Estimated by a model fitted to DFT

Within ML-r2SCAN+rVV10, a film of P6₃/mmc erbium(0001) on P2₁/m Ir₄Si₅(001) is found to have an ideal work of separation of 4.2 J/m2.
a film of I4/mcm copper dialuminide (110) on Pnnm iron diselenide (001) was studied in ML-r2SCAN+rVV10 (remark: this method failed a lab check: work of separation), where its ideal work of separation equals 1.91 J/m2.
Within ML-r2SCAN+rVV10, Cmc21 Gd3GaO6(110) on Ima2 Ca2Al2O5(010) is found to have an ideal work of separation of 2.08 J/m2.
P6/mmm ScB2(10-11) on I4/m Hf5Te4(110) was studied in ML-r2SCAN+rVV10, where its ideal work of separation equals 1.62 J/m2.
Within ML-r2SCAN+rVV10, Im-3m K(111) on P63/mmc AuSn(0001) is found to have an ideal work of separation of 1.37 J/m2.
a film of Fm-3m rubidium chloride (110) on F-43m aluminum arsenide (110) was studied in ML-r2SCAN+rVV10, where its ideal work of separation equals 0.34 J/m2.
Within ML-r2SCAN+rVV10, a film of Pbcn ditungsten carbide (010) on Pmmn copper monotelluride (001) is found to have an ideal work of separation of 1.64 J/m2.
Within ML-r2SCAN+rVV10, P4/mbm V3B2(100) on Im-3m Cr(100) is found to have an ideal work of separation of 4.92 J/m2.
Within ML-r2SCAN+rVV10, P-3m1 MgBr2(0001) on R-3c InF3(0001) is found to have an ideal work of separation of 0.18 J/m2.
a film of Pm-3n niobium-germanium(100) on P-4m2 AlInP₂(100) [zincblende (110)] was studied in ML-r2SCAN+rVV10 (remark: this method failed a lab check: work of separation), where its ideal work of separation equals 2.52 J/m2.
Within ML-r2SCAN+rVV10, a film of Fm-3m lithium bromide (110) on Pm-3m thallium bromide (110) is found to have an ideal work of separation of 0.58 J/m2.
Within ML-r2SCAN+rVV10, a film of P2₁/m hafnium trisulfide (001) on I-42d copper indium diselenide (101) is found to have an ideal work of separation of 0.2 J/m2.